Calculated results with some random noise added

compound & symmetry & system & method & result \\
\hline
monoclinic HfO2 & P21/c & nearest-neighbour pair of Li at an interstitial site and Si occupying one Hf site & approximate HSE06 & binding energy when E_F lies at mid-gap 1.28 eV \\
4H-SiC & - & Sc_Si substitution beside P on the Si site & approximate HSE06 & binding energy associated with P_Si(+1) + Sc_Si(0) → P_Si–Sc_Si(+1) 0.15 eV \\